Estimated by a model fitted to DFT

{"formula": "P63/mmc C(0001) on Pnma MoGe2(101)", "xc": "ML-estimated r2SCAN+rVV10", "interface separation energy [J m-2]": 0.6}
{"formula": "I4/mcm TiSb2(101) on Pmmn RuB2(001)", "xc": "ML-estimated r2SCAN+rVV10", "interface separation energy [J m-2]": 2.7}